Machine-learning estimates, not calculations

Li(110) on a Pd2B(110) substrate was studied in ML-r²SCAN+rVV10, where its W_sep equals 2.43 J m⁻². P-31m Ta2N(10-10) on P2/c InTaO4(010) was studied in ML-r²SCAN+rVV10 (remark: this method failed a lab check: work of separation), where its W_sep equals 3.24 J m⁻². Pm-3n W(111) on Fm-3m Ni(111) was studied in ML-r²SCAN+rVV10, where its W_sep equals 4.9 J m⁻². TiN(100) on a Sc2C(10-10) substrate was studied in ML-r²SCAN+rVV10, where its W_sep equals 1.58 J m⁻². Pd3Te2(110) on a cubic ZnS(111)A substrate was studied in ML-r²SCAN+rVV10 (remark: this method failed a lab check: work of separation), where its W_sep equals 1.14 J m⁻². HgCdTe2(001) [zincblende (100)] on a Ga2Se3(010) substrate was studied in ML-r²SCAN+rVV10, where its W_sep equals 0.31 J m⁻². ErAs(100) on a CaS(100) substrate was studied in ML-r²SCAN+rVV10 (remark: this method failed a lab check: work of separation), where its W_sep equals 1.4 J m⁻². Within ML-r²SCAN+rVV10, Zr3Ge(100) on a ZrW2(100) substrate is found to have a W_sep of 4.69 J m⁻². Ga(100) on a Sr3GaN3(0001) substrate was studied in ML-r²SCAN+rVV10 (remark: this method failed a lab check: work of separation), where its W_sep equals 1.58 J m⁻². Within ML-r²SCAN+rVV10, R-3m Bi(0001) on P4/mmm TiAl(001) is found to have a W_sep of 2.16 J m⁻². TaC(100) on a SrP(10-10) substrate was studied in ML-r²SCAN+rVV10 (remark: this method failed a lab check: work of separation), where its W_sep equals 1.39 J m⁻². Fm-3m Cu(111) on Pnma SnS(100) was studied in ML-r²SCAN+rVV10 (remark: this method failed a lab check: work of separation), where its W_sep equals 1.19 J m⁻². Within ML-r²SCAN+rVV10, YF3(101) on an AgAuF4(112) substrate is found to have a W_sep of 0.65 J m⁻². Within ML-r²SCAN+rVV10, Pm-3m BaMoO3(100) on Fd-3m LaPt2(100) is found to have a W_sep of 3.22 J m⁻². ScB12(100) on a Mg(10-10) substrate was studied in ML-r²SCAN+rVV10, where its W_sep equals 2.69 J m⁻². Within ML-r²SCAN+rVV10, YMg(100) on a MnS(100) substrate (remark: this method failed a lab check: work of separation) is found to have a W_sep of 2.14 J m⁻². Within ML-r²SCAN+rVV10, P63/mmc Zr(10-11) on P63/mmc Ru(0001) is found to have a W_sep of 4.95 J m⁻². Within ML-r²SCAN+rVV10, body-centered cubic W(111) on a NbB(001) substrate is found to have a W_sep of 5.02 J m⁻². Within ML-r²SCAN+rVV10, NbAs(103) on a VRh3(110) substrate is found to have a W_sep of 3.46 J m⁻². Within ML-r²SCAN+rVV10, Fm-3m Ag(110) on Pa-3 PdAs2(110) is found to have a W_sep of 1.84 J m⁻². Cmcm ZrTe5(010) on Pm-3m HoRh(111) was studied in ML-r²SCAN+rVV10, where its W_sep equals 1.9 J m⁻². Within ML-r²SCAN+rVV10, Mo2C(010) on a Ni3C(10-14) substrate is found to have a W_sep of 4.92 J m⁻². YMg(110) on a hexagonal MoS2(0001) substrate was studied in ML-r²SCAN+rVV10 (remark: this method failed a lab check: work of separation), where its W_sep equals 1.37 J m⁻². IrGe(001) on an AgInSe2(101) substrate was studied in ML-r²SCAN+rVV10 (remark: this method failed a lab check: work of separation), where its W_sep equals 1.27 J m⁻². Fe4N(110) on a Sm2O2Se(01-11) substrate was studied in ML-r²SCAN+rVV10 (remark: this method failed a lab check: work of separation), where its W_sep equals 2.04 J m⁻². TiN(100) on a RbCl(100) substrate was studied in ML-r²SCAN+rVV10 (remark: this method failed a lab check: work of separation), where its W_sep equals 0.33 J m⁻². Within ML-r²SCAN+rVV10, Na(110) deposited on Na2O(111) (remark: this method failed a lab check: a work of adhesion's change between two substrates) is found to have a W_sep of 0.28 J m⁻². V8N(110) on an InGaO3(11-20) substrate was studied in ML-r²SCAN+rVV10 (remark: this method failed a lab check: work of separation), where its W_sep equals 3.34 J m⁻². BAs(111)A on a SrIn2O4(100) substrate was studied in ML-r²SCAN+rVV10, where its W_sep equals 3.03 J m⁻². K(110) on LiCl(110) (rock salt structure) was studied in ML-r²SCAN+rVV10 (remark: this method failed a lab check: a work of adhesion's change between two substrates), where its W_sep equals 0.33 J m⁻². Au(110) on a Pt6Si5(001) substrate was studied in ML-r²SCAN+rVV10, where its W_sep equals 2.48 J m⁻². Fm-3m Co2MnSi(111) on Pm-3m TlBr(110) was studied in ML-r²SCAN+rVV10 (remark: this method failed a lab check: work of separation), where its W_sep equals 1.16 J m⁻².